# A fitted model's guesses for materials that may not exist

At the ML-r2SCAN with HSE06 band edges level, Cl on S's site in Sc2S3 (C2/m) (in the growth that favours it most) (remark: further charges may be stable) shows a formation energy (EF = Eg/2) of -0.56 eV.